A fitted model's guesses for possibly hypothetical materials:

## SnTi5B4 (P4/m), (111) surface
ML-DFT (r2SCAN) results
work function: 4.1 eV

## Ca0.5Sr0.5TiO3/LaScO3, (001) orientation, at the in-plane lattice constant of AgNbO3
an ML model of a dielectric-dependent hybrid + spin-orbit coupling results
remark: this method failed a lab check
electron barrier from the first layer into the second: 2.5 eV

## film of NbRh on ZnS(110)
ML-r²SCAN with HSE06 band edges results
remark: this method failed a lab check
electron barrier: 1.2 eV

## tetragonal Hf3Co2Pd (#123)
ML-DFT (r2SCAN) results
energy of formation: -0.5 eV per atom

## rhombohedral Ta8Os (#148)
ML-DFT (r2SCAN) results
resistivity at 300 K: 18 μΩ cm

## triclinic NdLuGaBO6 (#2)
ML-hybrid DFT (HSE06) results
remark: 4f levels left out
estimated band gap: 6.4 eV

## AlSb/Ga0.3125Al0.6875Sb, (001) orientation, at the in-plane lattice constant of Al0.5Ga0.5Sb
ML-HSE06 + spin-orbit coupling results
remark: this method failed a lab check
electron barrier from the first layer into the second: 0.0 eV

## WRuS3 (Pnma)
ML-r²SCAN+U results
mean electron mass: 1.2 electron masses

## monoclinic Bi4H5CdN2O4P (#14)
ML-r²SCAN+rVV10 results
bulk modulus: 30 GPa

## orthorhombic Li2FeF4 (#65)
ML-hybrid DFT (HSE06) results
estimated band gap: 4.2 eV

## tetragonal Ni2AuZn4 (#139)
ML-DFT (r2SCAN) results
shear modulus: 46 GPa

## trigonal Hf2CoAg3Al2 (#156)
ML-DFT (r2SCAN) results
estimated band gap: 0.0 eV